Values estimated by a neural network for known or invented materials

At the ML-r2SCAN level, Sc2CaSi [Amm2] shows a volume per atom of 25 Å³ per atom.
At the ML-r2SCAN+U level, InGaCrF₆ (indium gallium chromium fluoride) [P312] shows a VB1–VB2 splitting in the spin channel of the VBM of 0.58 eV.
According to ML-r2SCAN+rVV10, the (100) surface of MnSb₂S₄ [C2/m] (from the bulk band edges) has a conduction band minimum below the vacuum level of 3.7 eV.
According to ML-r2SCAN, intermetallic NiPd₂Cu₆ [C2/m] has a largest intraband plasma frequency of 5.6 eV.